Estimates for ideal, clean interfaces

Within ML-predicted r2SCAN+rVV10, hexagonal tantalum disulfide (0001) deposited on cubic nickel monoaluminide (110) is found to have an ideal work of separation of 1.35 J/m².
Within ML-predicted r2SCAN+rVV10, face-centered cubic rhodium (110) deposited on cubic yttrium dodecaboride (111) is found to have an ideal work of separation of 5.38 J/m².
Pm-3m TmAu(110) on Cmcm BaPdS2(110) was studied in ML-predicted r2SCAN+rVV10 (remark: this method failed a lab check: work of separation), where its ideal work of separation equals 1.73 J/m².
Within ML-predicted r2SCAN+rVV10, I4/mmm HfH2(101) on P63/mmc WSe2(0001) (remark: this method failed a lab check: work of separation) is found to have an ideal work of separation of 1.14 J/m².